Estimates for ideal, clean interfaces

ML-estimated r2SCAN+rVV10 predicts that a Cu3Au (110)/trigonal SiO2 (10-10) stack (remark: this method failed a lab check: work of separation) has a work of separation of 1.97 J/m².

ML-estimated r2SCAN+rVV10 predicts that P63/mmc AuSn(0001) on Pnma PtGe(001) has a work of separation of 1.81 J/m².

ML-estimated r2SCAN+rVV10 gives a Nb3Pt (110)/Mg (10-10) stack a work of separation of 3.07 J/m².

ML-estimated r2SCAN+rVV10 gives P42/mnm MgSb2O6(001) on I41/a CaMoO4(101) a work of separation of 1.43 J/m².